Values estimated by a neural network:

With ML-DFT-r2SCAN, we obtain for NbNi5Zn4 intermetallic [#123] a resistivity ρ at 300 K of 9.8 uOhm cm.

Calculations on Bi (0001) on top of Hf-terminated SrHfO3 (010) with ML-r2SCAN+rVV10 (remark: this method failed a lab check) yield an interfacial cleavage energy of 0.45 J m⁻².

Calculations on amorphous Al0.6Zr0.4O1.46N0.16 on Ge with ML-r2SCAN with hybrid band edges (remark: a learned potential made the glass; this method failed a lab check) yield a conduction band offset (Al0.6Zr0.4O1.46N0.16 relative to Ge) of 2.32 eV.

With ML-r2SCAN with HSE06 band edges, we obtain for Hf3Ge2 on 6H-SiC(0001) (remark: this method failed a lab check) an n-type Schottky barrier height of 0.73 eV.

Calculations on the strontium scandium gallium telluride Sr2ScGaTe5 [#36] with ML-r2SCAN+rVV10 yield a m_e* of 0.32 m_0.

Calculations on the aluminum tantalum oxide AlTa2O6 [#14] with ML-DFT-HSE06 yield a predicted band-gap energy of 1.09 eV.

With ML-DFT-r2SCAN, we obtain for CoPt7Si8 [P3] a modulus of elasticity in shear of 78 GPa.

Calculations on CsK4NaLu2P4 [#4] with ML-HSE06+D3 yield a predicted band-gap energy of 2.14 eV.

With ML-DFT-HSE06, we obtain for Mn7H9NO3 [P212121] a predicted band-gap energy of 2.56 eV.

With ML-r2SCAN+rVV10, we obtain for a film of Ti5Se4 (110) on ZnTe (111)B, fit 2 (remark: this method failed a lab check) a work of separation (WoS) of 0.70 J m⁻².

With ML-DFT-r2SCAN, we obtain for the titanium palladium aluminum antimonide Ti2Pd2AlSb [#122] an effective hole mass of 1.99 m_0.

With ML-DFT-r2SCAN, we obtain for the a-HfO2–crystalline Zn3Ru interface (remark: a learned potential made the glass; this method failed a lab check) an effective work function (EWF) of 4.12 eV.

With ML-DFT-r2SCAN, we obtain for CaMg5Ag2 [Immm] a plasma energy of 6.15 eV.

With ML-DFT-r2SCAN, we obtain for 76.4HfO2-18.8SiO2-4.7Lu2O3 glass (mol%) (remark: a learned potential made the glass) a static k value of 15.2.

Calculations on Y5ScPt6 intermetallic [#65] with ML-DFT-r2SCAN yield a plasma energy of 6.21 eV.

Calculations on 85TiO2-15MgO glass (mol%) with ML-r2SCAN with HSE06's shift (remark: a learned potential made the glass; this method failed a lab check) yield a predicted Tauc gap of 4.07 eV.